Approximate values from a learned model for real and hypothetical materials (not first-principles results)

Calculations on a-Zr$_{45}$Ni$_{43}$Si$_{12}$ with ML-DFT-r2SCAN (remark: a learned potential made the glass) yield a volumetric mass density of 7.17 g cm⁻³. Calculations on CZTSe(100) deposited on lanthanum gallate (001) with ML-r2SCAN+rVV10 with HSE06 band edges yield a valence band step from LaGaO$_3$ to Cu$_2$ZnSnSe$_4$ of 2.96 eV. With ML-HSE06 with spin–orbit coupling, we obtain for an In$_{0.25}$Ga$_{0.75}$As$_{0.4375}$P$_{0.5625}$/gallium arsenide heterostructure, coherently strained to (001)-oriented AlAs (remark: this method failed a lab check) a conduction band step from In$_{0.25}$Ga$_{0.75}$As$_{0.4375}$P$_{0.5625}$ to GaAs of -0.08 eV. With ML-DFT-r2SCAN, we obtain for a-Fe$_{55}$Ga$_{10}$P$_{35}$ (remark: a learned potential made the glass) a ΔE$_f$ of -0.12 eV/atom. With ML-DFT-r2SCAN, we obtain for the Nd–Y antisite pair in orthorhombic Ho1 Nd1 Se12 Y6 in No. 38 (charge: 0) a close anti-site pair energy of 0.00 eV. Calculations on Pmc21 AlInN2(110) [wurtzite (10-10)] on F-43m TaRuSb(110) with ML-r2SCAN+rVV10 (remark: this method failed a lab check) yield a work per unit area to separate the interface into two free surfaces of 2.59 J/m^2. Calculations on trigonal In5 Na1 Te6 in No. 164 with ML-r2SCAN+rVV10 yield an estimated bandgap energy of 0.00 eV. With ML-r2SCAN with HSE06 band edges, we obtain for the point defect Zn$_\text{i}$ in triclinic Ge2 S5 Zn1 in No. 2 (optimal growth conditions for forming the defect) (remark: further charges may be stable) a defect formation energy with E$_F$ halfway between the VBM and CBM of 1.66 eV. Calculations on the point defect V$_\text{Zn}$ in rhombohedral In2 O6 Zn3 in No. 160 with ML-r2SCAN with HSE06 band edges (remark: further charges may be stable) yield a (0/-1) level relative to the valence band maximum of 0.89 eV. Calculations on LaRu3B2 in P6/mmm with ML-DFT-PBEsol yield an electrical resistivity at 300 K of 33.0 μΩ cm. With ML-DFT-r2SCAN, we obtain for Ir3Ag on amorphous HfSiO4 (remark: a learned potential made the glass) a work of separation W$_{sep}$ without relaxation of 0.69 J/m^2. Calculations on amorphous Si48Sc33Co19 oxynitride with 11% N with ML-DFT-r2SCAN (remark: a learned potential made the glass) yield a zero-frequency dielectric constant of 9.9.